Output of a DFT surrogate for real and hypothetical materials (not first-principles results)

According to ML-HSE06, Ta8Mo3WO32 in Cm has an estimated E_gap of 3.56 eV.